{"compound": "neptunium iron fluoride Np₄FeF₈", "space_group": "C2/m, monoclinic", "method": "ML-r²SCAN+U", "E_f [eV per atom]": -3.33}
{"compound": "intermetallic MgZr₄Ru₅", "space_group": "P4/mmm, tetragonal", "method": "ML-DFT (r2SCAN)", "E_f [eV per atom]": -0.59}
{"compound": "cesium silver platinum telluride Cs₂Ag₂PtTe₃", "space_group": "P2₁/m, monoclinic", "method": "ML-DFT (r2SCAN)", "E_f [eV per atom]": -0.63}
{"compound": "K₂Sr₁₂Sm₂Ti₃Rh₆O₃₁", "space_group": "C2/c, monoclinic", "method": "ML-DFT (r2SCAN)", "E_f [eV per atom]": -2.64}
{"compound": "Y₃Ti₄AlNi₂Ag", "space_group": "C2/m, monoclinic", "method": "ML-DFT (r2SCAN)", "E_f [eV per atom]": -0.23}
{"compound": "Sn2GeIr2O8", "space_group": "Imm2", "method": "ML-r²SCAN+rVV10", "E_f [eV per atom]": -1.34}
{"compound": "intermetallic MnPdPt₂", "space_group": "P4/mmm, tetragonal", "method": "ML-DFT (r2SCAN)", "E_f [eV per atom]": -0.48}
{"compound": "Co3Os8", "space_group": "C2/c", "method": "ML-DFT (r2SCAN)", "E_f [eV per atom]": 0.16}